Compound; Space group; Theory; 66 component of the elastic stiffness tensor in Voigt notation [GPa]
C15H6CoN7S; Pmn2_1; ML-r²SCAN+rVV10; 8.6